Q: What does ML-r2SCAN give for In₂NZr₆ in #164?
A: The resistivity times mean free path along worst axis is 32.2 ×10⁻¹⁶ Ω m².

Q: What does ML-r2SCAN give for InY₅Zn₄ in #123?
A: The resistivity times mean free path along worst axis is 21.9 ×10⁻¹⁶ Ω m².